Q: What does ML-r2SCAN with HSE06 band edges give for a film of CaBi2 on SiGe (110) (remark: this method failed a lab check)?
A: The n-type SBH is 0.81 eV.

Q: What does ML-r2SCAN with HSE06 band edges give for a film of VIr on InGaAs2 (001) (remark: this method failed a lab check)?
A: The n-type SBH is -0.03 eV.